Output of a DFT surrogate for real and hypothetical materials.

Calculations on Lu<sub>8</sub>ZnNi<sub>3</sub>O<sub>16</sub> in Pbcn (at 300 kelvin) with ML-r2SCAN+U yield a v<sub>median</sub> of heat-carrying phonons of 2.5 km s⁻¹.

With ML-DFT-r2SCAN, we obtain for SrTb<sub>2</sub>Si<sub>2</sub>Te<sub>8</sub> in C2/c (at 300 kelvin) a v<sub>median</sub> of heat-carrying phonons of 1.21 km s⁻¹.